Q: What does ML-r²SCAN+rVV10 give for the (11-1) surface of Mg(OH)Cl [P21/c]?
A: The γ_surf is 0.49 J m-2.